Rough figures, taken from calculations and perturbed at random.

Question: For P for Si in plane 2 (site 1, with 4 Si as neighbours) at a contact of amorphous Co0.50Si0.50 on Si, sample 2, what is the ΔE_seg (bulk reference) in approximate r2SCAN (VASP, relaxed, k points: 4)? Answer: -0.84 eV.
For reference, the approximate r2SCAN (VASP, relaxed) ΔE_seg (bulk reference) for an amorphous Ti₀.₅₀(Si,Ge)0.50 contact to Si₀.₅Ge₀.₅ with Ge replaced by Se in the film (site 10 of wide sample 3, neighbors: 6 Ti, 1 Ge) is about -2.92 eV.
Result for the S-doped a-Ti₀.₅₀Si₀.₅₀/Si contact (sample 1, dopant on Si site 2 in the film, coordination 5 Ti + 3 Si), approximate r2SCAN (Ansatz, on VASP's structure, k points: 4) level, ΔE_seg (bulk reference): about -1.5 eV.
The short answer is that the approximate r2SCAN (VASP, relaxed, k points: 4) ΔE_seg (bulk reference) for the P-for-Si substitution in layer 2 of a-Co₀.₅₀Si₀.₅₀/Si interface sample 1 (site 2, NN: 1 Co + 4 Si) is -0.9 eV.
With exchange and correlation described by approximate HSE06 with spin–orbit coupling, the ΔE_seg (bulk reference) for Sb substituting for Si in atomic plane 1 of the interface between amorphous Ti₀.₅₀(Si,Ge)0.50 and Si₀.₅Ge₀.₅ (site 2, coordinated by 2 Ge and 2 Si, sample 11) is about -1.14 eV.
The approximate r2SCAN (VASP, relaxed) ΔE_seg (bulk reference) for a-Ti₀.₅₀(Si,Ge)0.50/Si₀.₅Ge₀.₅ (contact sample 10, dopant: Se on Ge, plane 2, site 2, NN: 1 Ge, 3 Si) is about -1.95 eV.
With the approximate HSE06 with spin–orbit coupling functional, the ΔE_seg (bulk reference) for the Al-for-Si substitution in layer 2 of a-Co₀.₅₀Si₀.₅₀/Si interface sample 1 (site 4, NN: 2 Co + 3 Si) works out to -1.24 eV.
Note on In for Si in plane 4 (site 1, with 4 Si as neighbours) at a contact of amorphous Ti0.33Si0.67 on Si, sample 2: ΔE_seg (bulk reference) with approximate r2SCAN (VASP, relaxed, force limit: 0.01, spin orbit: False) is about -0.19 eV.
